Calculated results with some random noise added

La on Hf's site next to Sr on Hf's site in monoclinic HfO2 in P21/c was studied in approximate HSE06 (remark: the host may rearrange around La_Hf–Sr_Hf(-1)), where its ε(-1/-3) above the valence band maximum equals 1.42 eV.